Values estimated by a neural network for materials that may not exist.

[ML-r2SCAN+rVV10] monolayer SnO on Co(10-10): unrelaxed W_sep = 1.62 J m-2
[ML-HSE06+D3] Cs3Li2MgPSeS (P21/m): estimated VBM–CBM gap = 2.35 eV
[ML-DFT (r2SCAN)] Ca2Pd4RhAs3 (P21): plasma frequency = 2.80 eV
[ML-r2SCAN+rVV10] Sr3Yb9Ag2As3Se8 (P4/mmm): estimated VBM–CBM gap = 0.00 eV
[ML-r2SCAN+rVV10 with HSE06 band edges] Pnma LaLuO3(100) on Fd-3m Si(111), fit 2: band offset VBM(LaLuO3) − VBM(Si) = -3.44 eV
[ML-r2SCAN+rVV10] amorphous Ge59Te20Sb21 (remark: a learned potential made the glass): Young's modulus of elasticity = 45.3 GPa
[ML-r2SCAN+rVV10] a-Hf–Al–O–N (34 at.% Hf, 2.6 at.% Al, 47 at.% O and 16.5 at.% N) (remark: a learned potential made the glass): density = 9.55 g/cm³
[ML-hybrid DFT (HSE06)] Rb3Gd(PO4)2 (P-3m1): estimated VBM–CBM gap = 6.50 eV
[ML-DFT (r2SCAN)] UAg3 (P63/mmc), (Ag_U + U_Ag) defect complex, charge: 0: antisite pair formation energy (nearby sites) = 1.17 eV
[ML-r2SCAN+rVV10] Ti2O(10-10) [P-3m1]/MoS2(0001) [P63/mmc] (remark: this method failed a lab check): ideal work of separation = 2.21 J m-2
[ML-r2SCAN+rVV10] LaLiO2 (Cc): hole effective mass = 2.51 m_0
[ML-r2SCAN+U] Mn2NbRuF12 (Cm): electron band mass = 25.2 m_0